Surrogate-model predictions for real and hypothetical materials.

According to ML-DFT (r2SCAN), Cr$_{5}$NbTaSe$_{7}$ (space group I4/mcm, no. 140) has an interband ε2 (3 eV) of 9.0. According to ML-r²SCAN shifted to the HSE06 gap + spin-orbit coupling, Rb$_{4}$PoSe (space group P4/mmm, no. 123) has a refractive index at 589 nm (across c) of 2.11. According to ML-r²SCAN+rVV10, TiZr$_{2}$Se$_{6}$ (space group C2/m, no. 12) has a gap slope with pressure of -94 meV/GPa. At the ML-DFT (r2SCAN) level, Al$_{2}$SrTe$_{2}$SeS (space group R3m, no. 160) shows a volume of 30.9 Å³ per atom. At the ML-DFT (r2SCAN) level, BiPt$_{5}$ (space group C2/m, no. 12) shows an absorption of a small sphere in water (700 to 1350 nm) of 3.27 μm²/μm³. According to ML-HSE06 + spin-orbit coupling, Al0.25Ga0.75Sb/Cd0.5Mg0.5S0.3125Se0.3125Te0.375 on ZnSe0.5625Te0.4375(110) has a predicted second layer's gap of 1.87 eV. At the ML-DFT (r2SCAN) level, ordered NiSb$_{0.25}$As$_{0.75}$ (space group P$\bar{6}$m2, no. 187) shows a spin polarisation of current of 15 %. According to ML-DFT (r2SCAN), V$_{3}$ThB$_{3}$S$_{2}$O$_{9}$ (space group P1, no. 1) has an electron polaron binding of 185 meV.